A fitted model's guesses for possibly hypothetical materials (not first-principles results):

Calculations on interstitial Sc in ScN (P63mc) with ML-HSE06 hybrid DFT (remark: further charges may be stable) yield a (+/0) level relative to the valence band maximum of 2.93 eV.
Calculations on Cs2Mg2SiTe (R-3m) with ML-r2SCAN+rVV10 yield a shear modulus of 13.8 GPa.
Calculations on Cr<sub>2</sub>Fe<sub>6</sub>Mo<sub>3</sub>PtO<sub>26</sub> (P-1) (at 300 K) with ML-r2SCAN meta-GGA yield a phonon thermal conductivity of the isotopically pure crystal of 1.90 W/m-K.
Calculations on Sc<sub>7</sub>NS<sub>7</sub> (F-43m) with ML-r2SCAN meta-GGA yield a shear modulus of 66 GPa.
Calculations on BeCN<sub>2</sub> (P-3c1) with ML-r2SCAN meta-GGA (remark: without LO-TO splitting) yield a maximum zone-center phonon frequency (no LO-TO splitting) of 2091 cm⁻¹.
Calculations on crystalline WRuC2 on amorphous ZrO2 with 7 O/nm² between them with ML-r2SCAN meta-GGA (remark: a learned potential made the glass) yield an unrelaxed work of adhesion of 2.62 J/m².
Calculations on Ti3Ga on CdZnTe2(001) with ML-r2SCAN meta-GGA yield a specific interfacial energy of 0.39 J/m².
With ML-r2SCAN meta-GGA, we obtain for ScAlNiB<sub>9</sub> (Cmcm) an ω<sub>p</sub> of 2.76 eV.